Rough figures, taken from calculations and perturbed at random

formula	space group	system	functional	remark	energy lowering upon pairing, La_Hf(+1) + Sc_Hf(0) → La_Hf–Sc_Hf(+1) [eV]
HfZrO4	Pc	1NN complex of Sc occupying one Hf site with La occupying one Hf site, an ordered alloy	approximate HSE06	the host may rearrange around La_Hf–Sc_Hf(+1); the host may rearrange around La_Hf(+1)	1.47